Calculated results with some random noise added

When Mn(i), q = 0 in GaP in F-43m (zinc-blende, unpaired electrons: 3) is calculated with approximate r2SCAN, the migration barrier (in all three dimensions) is 0.3 eV.
When Zr_int in the 0 charge state in SiGe, ordered as zinc blende (the real alloy is random) (unpaired electrons: 2) is calculated with approximate r2SCAN, the diffusion barrier (in all three dimensions) is 2.23 eV.
We ran approximate r2SCAN on interstitially diffusing Sb with charge +3 in rhombohedral LaAlO3 and found that its migration barrier (in all three dimensions) is 1.89 eV.
When Si-site Te with an adjacent Si vacancy [-2] in 4H-SiC is calculated with approximate r2SCAN, the migration barrier (within the (0 0 1) plane) is 4.28 eV.
We ran approximate r2SCAN on diffusing Ar interstitials with charge 0 in zinc-blende GaSb and found that its migration barrier (in all three dimensions) is 1.59 eV.
We ran approximate r2SCAN on Sc(Ga) diffusing via V(Ga) in charge state -3 in Ga2O3 in C2/m (β-phase) (remark: r2SCAN's barrier changed by -0.47 eV from the smaller supercell to the larger, so it may not be converged in the cell's size) and found that its migration enthalpy (along [0 1 0]) is 2.2 eV.
We ran approximate HSE06 on mobile interstitial Pt with charge +2 in In2O3 in Ia-3 (bixbyite) (remark: r2SCAN's barrier changed by +0.32 eV from the smaller supercell to the larger, so it may not be converged in the cell's size) and found that its migration energy (in all three dimensions) is 1.28 eV.
We ran approximate r2SCAN on N_O bound to a nearest-neighbour O vacancy with charge +1 in zircon, ZrSiO4 (remark: In r2SCAN a form with the empty site further from the guest, or the host further rearranged, lies up to 0.5 eV below the lowest compact form; The r2SCAN search in 96 sites also met a path whose top is at only about 1.8 eV) and found that its activation energy for migration (along [1 0 0]) is 2.08 eV.
We ran approximate HSE06 on diffusing Sb interstitials in the -1 charge state in β-Si3N4 and found that its kinetic barrier to long-range diffusion (along [0 0 1]) is 0.2 eV.
We ran approximate r2SCAN on the interstitial C atom in Ag in Fm-3m (fcc) and found that its migration barrier (in all three dimensions) is 0.92 eV.
When Sb on interstitial sites carrying total charge -1 in ZnTe in F-43m (zinc-blende) is calculated with approximate r2SCAN (remark: The final single points moved r2SCAN's barrier by +0.14 eV, so it depends on the k-points, or on which electronic state a run finds), the migration barrier (in all three dimensions) is 0.68 eV.
We ran approximate r2SCAN on Ni hopping via vacancies in Rh in Fm-3m (fcc, on Rh's site, paired with a vacancy of Rh) and found that its hopping barrier for long-range diffusion (in all three dimensions) is 1.5 eV.
We ran approximate r2SCAN on Li migration by the interstitial mechanism in C in Fd-3m (diamond-cubic, charge +1) and found that its long-range migration barrier (in all three dimensions) is 1.81 eV.
When diffusing Fe interstitials [0] in MgO in Fm-3m (rock-salt, unpaired electrons: 2) is calculated with approximate HSE06, the diffusion barrier (in all three dimensions) is 0.36 eV.
When mobile interstitial Be, q = +2 in ZnSe in F-43m (zinc-blende) is calculated with approximate r2SCAN, the activation energy for migration (in all three dimensions) is 0.8 eV.
We ran approximate HSE06 on the +1 state of Cu atom at an interstitial site in TiO2 in I41/amd (anatase) and found that its hopping barrier for long-range diffusion (in all three dimensions) is 0.6 eV.
We ran approximate r2SCAN on the -2 state of Y-site Zr with an adjacent Y vacancy in YOF (rhombohedral) (remark: In r2SCAN the search met a form with two or more host atoms on other elements' sites, 3.0 eV under the path's top) and found that its migration barrier (within the (0 0 1) plane) is 3.15 eV.